Throughout this document, values are a machine-learned model's estimates of what the named functional would produce, not calculations or measurements. Some random noise has been added.

We report the estimated HSE06 complex binding energy (sum of the two neutral formation energies minus that of the neutral pair) for a defect pair in SiGe (F-43m) with interstitial Co next to the Pt-on-Ge substitution as 1.2 eV.
Our estimated HSE06 estimate of the binding energy (drop in energy from two distant neutral defects to one neutral pair) for one Nb atom in an interstitial position and one W atom in place of a host La atom in adjacent positions in the LaAlO3 (R-3c) lattice is about 6.39 eV.
The value we adopt for the estimated r2SCAN bulk-to-interface segregation energy of the Ni interstitial located at the Si(110)/CuTe boundary (remark: an idealized interface) is -1.7 eV.
Modelling substitutional H on the P site immediately neighbouring substitutional W on the Ga site in GaP (F-43m) with estimated HSE06, one finds that the neutral complex binding energy is 0.7 eV.
Estimated HSE06 defect-defect binding energy for a complex of a single N atom replacing O and an extra Sc atom between lattice sites at nearest-neighbour separation in monoclinic ZrO2 (remark: all defects neutral): 4.24 eV.
Evaluating the relaxed separation work (lower of the values for leaving the impurity on the film or on the substrate) for the In(101)/β-YF3-type YF3(111) boundary decorated with 7.6 atoms of O per square nanometre (remark: this method failed a lab check: a work of adhesion's change between two substrates) with estimated r2SCAN+rVV10 gives 1.3 J/m2.
With exchange and correlation described by estimated r2SCAN, the minimum segregation energy (interface minus semiconductor interior, at the most favourable site) for amorphous HfO2 on Si3Ge(001) with one Se atom in place of a host Si atom at the interface (remark: an idealized interface; a learned potential made the glass) is -0.81 eV.
The pair dissociation energy (energy needed to split the neutral pair into isolated neutral defects) for monolayer MoSe2 containing an added Cu atom on top of the layer and Be substituting for Mo as nearest neighbours, according to estimated HSE06, is 2.62 eV.
